Estimated by a model fitted to DFT

Formula  Symmetry  Case  Theory  Result
3C-SiC  F-43m  Al on Si's site next to vanadium (V, which isn't a vacancy) on Si's site  ML-estimated HSE06  pairing energy for (Al(Si)-vanadium(Si)) (q = -1) from Al(Si) (q = -1) + vanadium(Si) (q = 0) (isolated defects minus complex) 0.1 eV
m-hafnium dioxide  -  Ba at the Hf position paired with B at the Hf position  surrogate HSE06  pairing energy for (B(Hf)-Ba(Hf)) (q = 0) from B(Hf) (q = 0) + Ba(Hf) (q = 0) (isolated defects minus complex) 2.32 eV